Estimated by a model fitted to DFT

monoclinic HfO2 (P21/c), As on Hf's site next to Ta on Hf's site | ML-predicted hybrid DFT (HSE06) (remark: shallow levels aren't counted) | E(0/2−) - E_VBM: 4.6 eV
θ-Al₂O₃ (C2/m), beryllium at the aluminum position paired with a chromium interstitial defect | ML-hybrid DFT (HSE06) (remark: shallow levels aren't counted) | E(0/1−) - E_VBM: 5.58 eV